1. SbScTe (space group Pnma), (101) slab: ML-r2SCAN+rVV10 ionization energy 4.39 eV
2. BiInO (space group Pnma), (001) surface: ML-r2SCAN meta-GGA ionization energy 4.76 eV